Estimated by a model fitted to DFT

crystal	theory	remark	work of separation [J/m²]
P4/mmm TiAlN2(110) [rock salt (100)] on Fm-3m Pt(111)	ML-r²SCAN+rVV10	-	3.3
orthorhombic Al2TiO5(010)/orthorhombic P2O5(100) stack	ML-r²SCAN+rVV10	-	0.2
hexagonal Nb2AlC(0001)/tetragonal CoSn2(101) stack	ML-r²SCAN+rVV10	-	3.5
P63/mmc Ti3Al(0001) on P-6m2 ZrTe(10-11)	ML-r²SCAN+rVV10	-	3
α-cristobalite-type SiO2(111) with a Ta(110) overlayer	ML-r²SCAN+rVV10	this method failed a lab check: a work of adhesion's change between two substrates	1.4
CuAu-I-type MnPt(001)/tetragonal BaWO4(001) stack	ML-r²SCAN+rVV10	this method failed a lab check: work of separation	1
P-6m2 MoP(10-10) on Pmn21 Te2SO7(010)	ML-r²SCAN+rVV10	this method failed a lab check: work of separation	0.2
hexagonal WC(10-11)/monoclinic NdCuS2(001) stack	ML-r²SCAN+rVV10	this method failed a lab check: work of separation	2
Pm-3m TbHg(100) on Pm-3n W(100)	ML-r²SCAN+rVV10	-	4.2
hexagonal Nb3Se4(11-20)/tetragonal Ba2OTe(001) stack	ML-r²SCAN+rVV10	this method failed a lab check: work of separation	0.4
cubic CsAu(110)/orthorhombic RuSb2(010) stack	ML-r²SCAN+rVV10	-	0.8
Pnnm Pd2B(010) on Fm-3m GeTe(100)	ML-r²SCAN+rVV10	this method failed a lab check: work of separation	1.5
Fd-3m PrPt2(110) on P21/c LaTaO4(001)	ML-r²SCAN+rVV10	this method failed a lab check: work of separation	1.9
tetragonal CuAl2(110)/β-DyH2(111) stack	ML-r²SCAN+rVV10	-	1.8
hexagonal TaSi2(0001)/hexagonal Li3P(0001) stack	ML-r²SCAN+rVV10	this method failed a lab check: work of separation	1.1
monoclinic Ni3Sn4(100)/rhombohedral LiRhO2(0001) stack	ML-r²SCAN+rVV10	this method failed a lab check: work of separation	1.5
cubic Ca3BiN(100)/cubic CaTe(100) stack	ML-r²SCAN+rVV10	-	0.7
tetragonal Nb3Si2(100)/cubic Cu3VS4(100) stack	ML-r²SCAN+rVV10	this method failed a lab check: work of separation	2.2
B2 PrCd(100)/cubic CdSe(100) stack	ML-r²SCAN+rVV10	this method failed a lab check: work of separation	2.1
hexagonal NbSi2(0001)/cubic GaAs(111)B stack	ML-r²SCAN+rVV10	this method failed a lab check: work of separation	1.8
orthorhombic Nb2C(100)/cubic TiN(100) stack	ML-r²SCAN+rVV10	-	2.9
hexagonal Ti(0001)/tetragonal KrF2(101) stack	ML-r²SCAN+rVV10	this method failed a lab check: work of separation	10.2
cubic Ge(111)/trigonal Pd3P2S8(0001) stack	ML-r²SCAN+rVV10	-	0.4
P21/c MoO2(010) on P63/mmc TiSe(10-10)	ML-r²SCAN+rVV10	-	1.7
orthorhombic PdGe(101)/cubic CuI(111)A stack	ML-r²SCAN+rVV10	this method failed a lab check: work of separation	0.8
orthorhombic Ni2Si(101)/orthorhombic PtSi(101) stack	ML-r²SCAN+rVV10	-	3.6
tetragonal Mo5Ge3(110)/orthorhombic Sr3GeO(100) stack	ML-r²SCAN+rVV10	this method failed a lab check: work of separation	1.5
Li3PO4(110) with a Na(110) overlayer	ML-r²SCAN+rVV10	this method failed a lab check: a work of adhesion's change between two substrates	0.4
cubic SrF2(110)/tetragonal BaTe2(112) stack	ML-r²SCAN+rVV10	-	0.5
I-42d AgInSe2(110) on Fd-3m C(110)	ML-r²SCAN+rVV10	-	1.5
Im-3m W(100) on Im-3m Fe(100)	ML-r²SCAN+rVV10	-	4.6
Pm-3m TbHg(100) on Pm-3m PrHg(100)	ML-r²SCAN+rVV10	-	2.9